Surrogate-model predictions

Crystal, Space group, System, Functional, Migration barrier [eV]
monoclinic ZrO₂, P2₁/c, "Alᵢ migration, +1 charge state", estimated DFT (r2SCAN), 2.43